Estimates for ideal, clean interfaces

Crystal & Theory & Remark & Work of separation W_sep [J/m2] \\
\hline
tetragonal CuGaS2(101) on top of monoclinic LaVO4(001) & surrogate r2SCAN+rVV10 & - & 0.52 \\
hexagonal Pt2Ge(10-11) on top of cubic MgPd(100) & surrogate r2SCAN+rVV10 & - & 3.08 \\
La(111) on TiSi2(111) (C49 structure) & surrogate r2SCAN+rVV10 & this method has passed no lab check, and failed one on pairs that react & 2.85 \\
Pm-3n W(110) on P6/mmm LaGa2(10-11) & surrogate r2SCAN+rVV10 & - & 3.35 \\
tetragonal NbP(101) on top of TaN(10-10) [P-6m2] & surrogate r2SCAN+rVV10 & - & 1.64 \\
Pmmn CuTe(001) on P-6m2 NbN(10-10) & surrogate r2SCAN+rVV10 & - & 0.37 \\
cubic RuSi(100) on top of cubic MgSe2(100) & surrogate r2SCAN+rVV10 & - & 1.54 \\
hexagonal Ta2GaC(0001) on top of orthorhombic LiC(011) & surrogate r2SCAN+rVV10 & this method failed a lab check: work of separation & 2.55 \\
tetragonal CoPt(100) on top of rock-salt MgO(100) & surrogate r2SCAN+rVV10 & this method failed a lab check: work of separation & 1.07 \\
trigonal Er2O2Se(01-11) on top of hexagonal ZnO(11-20) & surrogate r2SCAN+rVV10 & - & 1.23 \\
Cmcm HfSi2(010) on Pm-3n Mo3Ge(100) & surrogate r2SCAN+rVV10 & - & 4.85 \\
Ni(001) deposited on α-MoB-type MoB(112) & surrogate r2SCAN+rVV10 & this method has passed no lab check, and failed one on pairs that react & 4.69 \\
tetragonal TiAl3(001) on top of rhombohedral Pd20Te7(01-12) & surrogate r2SCAN+rVV10 & - & 3.68 \\
Fm-3m Au(111) on P63/mmc Ti3SiC2(0001) & surrogate r2SCAN+rVV10 & - & 4.33 \\
trigonal Cs2PtC2(11-20) on top of rhombohedral InBO3(10-11) & surrogate r2SCAN+rVV10 & - & 1.01 \\
bcc Cr(111) on top of cubic Nb3Al2C(100) & surrogate r2SCAN+rVV10 & - & 3.99 \\
defect chalcopyrite ZnAl2Se4(100) on top of orthorhombic RuAs2(010) & surrogate r2SCAN+rVV10 & - & 0.62 \\
trigonal ZrTe2(0001) on top of tetragonal TaTe4(100) & surrogate r2SCAN+rVV10 & - & 0.27 \\
tetragonal Hf2Si(101) on top of hexagonal InGaO3(0001) & surrogate r2SCAN+rVV10 & this method failed a lab check: work of separation & 2.85 \\
trigonal ZrTe2(0001) on top of hexagonal Ta5N6(0001) & surrogate r2SCAN+rVV10 & - & 1.78 \\
Pm-3m FeCo(110) on R-3m Bi(0001) & surrogate r2SCAN+rVV10 & - & 1.36 \\
cubic C(110) on top of cubic Cu3TaS4(110) & surrogate r2SCAN+rVV10 & - & 1.03 \\
B2 HoRh(110) on top of monoclinic MgMoO4(110) & surrogate r2SCAN+rVV10 & this method failed a lab check: work of separation & 1.31 \\
Im-3m Ta(110) on Imma BaAg2(011) & surrogate r2SCAN+rVV10 & - & 1.88 \\
P-6m2 TaN(11-20) on R-3m B(10-11) & surrogate r2SCAN+rVV10 & this method failed a lab check: work of separation & 3.73 \\
cubic TiC(100) on top of cubic RbCaF3(110) & surrogate r2SCAN+rVV10 & this method failed a lab check: work of separation & 0.66 \\
cubic V3Ge(111) on top of α-Ga(001) & surrogate r2SCAN+rVV10 & - & 3.5 \\
P4/mmm CuAu(001) on Im-3m Cr(110) & surrogate r2SCAN+rVV10 & - & 3.84 \\
orthorhombic Pd3Te2(010) on top of hexagonal Ru(10-10) & surrogate r2SCAN+rVV10 & - & 3.18 \\
trigonal Sc2C(01-11) on top of tetragonal ZrO2(001) & surrogate r2SCAN+rVV10 & this method failed a lab check: work of separation & 2.13 \\
fcc Ag(100) on top of rhombohedral RbHoSe2(10-11) & surrogate r2SCAN+rVV10 & this method failed a lab check: work of separation & 0.67 \\
cubic GeTe(111) on top of rhombohedral YOF(0001) & surrogate r2SCAN+rVV10 & - & 0.24 \\